Surrogate-model predictions

c-silicon, boron on a lattice site paired with vanadium in an interstitial position by estimated HSE06 → binding energy of the complex (neutral defects, energy cost of separating the pair) 1.54 eV
Ge (Fd-3m), Ti substituting Ge and migrating via a Ge vacancy in the -2 charge state, diamond-cubic by ML-predicted HSE06 → activation energy for migration 1.41 eV
polar orthorhombic HfO2, B_Hf-V_O complex by ML-predicted HSE06 → binding energy evaluated at the conduction band's bottom 0.57 eV
tetragonal SrTiO3, Na_i defect and Cu substituting for Ti side by side by ML-estimated HSE06 → binding energy at E_F = the host's own trapped hole's level 0.29 eV
rhombohedral LaAlO3, Fe on La's site next to Zn on La's site by ML-estimated HSE06 (remark: shallow levels aren't counted) → ε(0/-1) referenced to the valence band edge 0.85 eV
wurtzite ZnO, Sn at a site normally held by Zn paired with the Be-on-Zn substitution at nearest-neighbour distance by ML-HSE06 (remark: shallow levels aren't counted) → E(+2/+1) − E_VBM 2.31 eV
β-Si3N4 (P63/m), Re atom occupying a Si site beside P substituting for Si by surrogate HSE06 → binding energy (positive if they attract) (P_Si(-1) + Re_Si(-1) → P_Si–Re_Si(-2)) 0.78 eV
diamond, Ag_C-As_C complex by ML-estimated HSE06 (remark: shallow levels aren't counted) → thermodynamic charge transition level (0/-1) from the valence band 2.81 eV
cubic BN, 1NN complex of a single Ti atom replacing B with the N monovacancy by ML-estimated HSE06 (remark: shallow levels aren't counted) → location of ε(0/-1) above the valence band edge 4.29 eV
bixbyite In2O3, S at a site normally held by O adjacent to substitutional S on the O site by surrogate HSE06 (remark: shallow levels aren't counted) → transition level above valence band (+2/0) 1.95 eV
SiC, Cr_Si–V_Si pair [+1], 3C by surrogate HSE06 → kinetic barrier to long-range diffusion 6.36 eV
hexagonal lanthanum sesquioxide, interstitial vanadium diffusion, +1 charge state by ML-r²SCAN → migration barrier 1.3 eV
hexagonal GaN, C_Ga-Sr_Ga complex by ML-HSE06 → binding energy (positive if they attract) (C_Ga(+1) + Sr_Ga(0) → C_Ga–Sr_Ga(+1)) 1.56 eV
monoclinic ZrO2 (P21/c), Ba at a Zr site next to Mn substituting for Zr by ML-estimated HSE06 (remark: shallow levels aren't counted) → +1/0 level relative to the VBM 0.87 eV
α-Al2O3, substitutional Zr on the Al site and P occupying one Al site on neighbouring sites by ML-estimated HSE06 → binding energy of the +1 complex 1.26 eV
zinc-blende GaAs (F-43m), substitutional In on the Ga site with one La atom in place of a host Ga atom as its nearest neighbour by ML-estimated HSE06 → binding energy (positive if they attract) (Fermi level at the valence band's top) -0.03 eV
hafnon, HfSiO4, vacancy on the Si sublattice and a single Re atom replacing Hf on neighbouring sites by ML-estimated HSE06 → binding energy for all-neutral constituents 3.73 eV
wurtzite AlN, O_i defect and the Si_Al substitutional defect side by side by ML-HSE06 (remark: shallow levels aren't counted) → CBM-referenced depth of ε(+1/-1) 2.96 eV
orthorhombic Si2N2O, O_i defect in the first coordination shell of Sr at a site normally held by Si by estimated HSE06 (remark: shallow levels aren't counted) → transition level above valence band (-1/-2) 2.86 eV
bixbyite Y2O3, Zr_Y substitutional defect with a single Fe atom replacing Y as its nearest neighbour by surrogate HSE06 (remark: shallow levels aren't counted) → thermodynamic charge transition level (+1/0) from the valence band 2.79 eV
hexagonal GeO2, one F atom in an interstitial position in the first coordination shell of an extra Cu atom between lattice sites by ML-HSE06 → binding energy (positive if they attract) (between neutral defects) 4.5 eV
β-Ga2O3 (C2/m), Al_Ga-Fe_Ga pair by ML-HSE06 (remark: shallow levels aren't counted) → transition level for +1/0 relative to the VBM 0.67 eV
zinc-blende AlAs, fluorine on the arsenic site paired with a chlorine interstitial by ML-predicted HSE06 (remark: shallow levels aren't counted) → +1/-1 level relative to the VBM 1.51 eV
cuprite Cu2O, Mg_Cu substitutional defect as a nearest neighbour of Be on the Cu sublattice by ML-estimated HSE06 → binding energy with the Fermi level at mid-gap -0.36 eV
2H-WS2 (P63/mmc), single W vacancy and Si occupying one W site on neighbouring sites by ML-predicted HSE06 → stabilization energy of the pair in Si_W(0) + v_W(-1) → Si_W–v_W(-1) 0.88 eV
bulk 2H-MoS2, complex of one Be atom in place of a host Mo atom and the Se-on-S substitution at nearest-neighbour separation by estimated HSE06 → binding energy (positive if they attract) (between neutral defects) 0.29 eV
zinc-blende InP, Ga-on-P substitution with N occupying one P site as its nearest neighbour by ML-predicted HSE06 → energy lowering upon pairing, Ga_P(0) + N_P(0) → Ga_P–N_P(0) 0.38 eV
rutile SnO2, Ca_Sn-Cl_i pair by estimated HSE06 → binding energy with pair and constituents neutral 3.67 eV
zinc-blende ZnSe (F-43m), S_Se-Mn_i complex by ML-estimated HSE06 → binding energy associated with S_Se(0) + Mn_i(0) → S_Se–Mn_i(0) 0.2 eV
LiTaO3 (R3c), +1 state of Ga on the O site paired with a O vacancy, rhombohedral by ML-r2SCAN → migration barrier 2.67 eV
α-quartz SiO2, substitutional N on the O site in the first coordination shell of the O_i defect by ML-estimated HSE06 → binding energy at E_F = the conduction band's bottom -1.53 eV
bixbyite Sc2O3, Nb substituting for Sc as a nearest neighbour of interstitial Mn by ML-HSE06 → binding energy evaluated at mid-gap -0.1 eV